Sb2OS4 (space group I4/m) by ML-r2SCAN and r2SCAN+rVV10 -> low-frequency dielectric constant 27.6
Ba2Zn2P2O (space group C2/m) by ML-r2SCAN -> low-frequency dielectric constant 21.4
ScSi2Sb3Se3S6 (space group Cm) by ML-r2SCAN and r2SCAN+rVV10 -> low-frequency dielectric constant 25.8
LiGeNbO5 (space group Pnma) by ML-r2SCAN+rVV10 and HSE06 -> low-frequency dielectric constant 14.4